ML-r2SCAN shifted to the HSE06 gap with spin–orbit coupling gives FrAgPb2F6 (space group R3) an Abbe coefficient of 28.9.
ML-DFT-r2SCAN predicts that the barium bismuth silver oxide Ba₂BiAg₃O₆ (space group P4/mmm) has a first (lowest) plasmon energy of 2.8 eV.